Estimates for ideal, clean interfaces

crystal	theory	remark	W_sep [J m-2]
C2/m Ni₃Sn₄(20-1) grown on I4₁/amd YVO₄(100)	ML-predicted r2SCAN+rVV10	this method failed a lab check: work of separation	0.7
Pa-3 RuTe₂(100) grown on P6₃/m LaBr₃(11-20)	ML-predicted r2SCAN+rVV10	-	0.5
P-31c Ti₆O(0001) grown on I4/mmm Hf₃Te₂(001)	ML-predicted r2SCAN+rVV10	-	2.2
P-6m2 ZrTe(11-20) grown on Pnma NiGe(101)	ML-predicted r2SCAN+rVV10	-	2.2
P4₁2₁2 Ti₅Si₄(001) grown on Fm-3m Co(100)	ML-predicted r2SCAN+rVV10	-	4.6
interface between CuAu(101) and Li-terminated γ-LiAlO2-type LiAlO₂(101)	ML-predicted r2SCAN+rVV10	this method failed a lab check: a work of adhesion's change between two substrates	0.5
Im-3m W(110) grown on P2₁3 ZrOS(100)	ML-predicted r2SCAN+rVV10	this method failed a lab check: work of separation	2.7